Predictions of a model fitted to DFT for possibly hypothetical materials:

## La3Cu4(010) surface (Cmmm)
ML-RPBE results
ΔE_ads(OH) at the RPBE level: -1.84 eV

## Ga7AlAs8 (F-43m), at T = 300 K
ML-r²SCAN+rVV10 results
isotopically pure lattice thermal conductivity: 37 W/m-K

## Sr2Cu2ZnAl (Ibam)
ML-r2SCAN results
ħω_p: 4.10 eV

## FePdSb2Te2 (P21)
ML-r2SCAN results
ΔHf: -0.19 eV per atom

## amorphous Te58N29Na7Al6 oxide
ML-r²SCAN+rVV10 results
remark: a learned potential made the glass
formation energy relative to the pure elements: -1.26 eV per atom

## I4/mmm BaO2(001)/I-42m Ag2ZnSnS4(103) junction
ML-r²SCAN+rVV10 results
remark: this method failed a lab check
W_sep: 0.49 J/m2

## single-layer α-In2Se3 (tetrahedral In down) in contact with HfN(100)
ML-r²SCAN+rVV10 results
unrelaxed work of separation W_sep: 2.12 J/m2

## C11H13FP2O5 (P-1)
ML-r²SCAN+rVV10 results
mh*: 9.2 m_e